These calculated values have been blurred a little, so none is exact

Formula	System	Theory	Binding energy (positive if they attract) (N_O(-1) + H_i(+1) → N_O–H_i(0)) [eV]
α-Al2O3	nearest-neighbor pair of a H_i interstitial and a N atom occupying an O site	approximate HSE06	2.54